Estimated by a model fitted to DFT

4H-SiC (P63mc), P on Si's site next to interstitial vanadium (V, which isn't a vacancy) | ML-estimated HSE06 hybrid DFT | association energy (isolated defects minus complex) for Fermi energy at the valence band edge -1.43 eV